Estimated by a model fitted to DFT

- quartz (silica) (P3$_{2}$21, trigonal), nearest-neighbor Y$_\text{Si}$–Fe$_\text{Si}$ pair: ML-predicted HSE06 (remark: shallow levels aren't counted) E$_{c}$ − ε(+2/+1) 7.59 eV
- ferroelectric orthorhombic hafnium oxide, nearest-neighbor Sc$_\text{Hf}$–B$_\text{Hf}$ pair: ML-estimated HSE06 (remark: shallow levels aren't counted) E$_{c}$ − ε(+1/0) 5.23 eV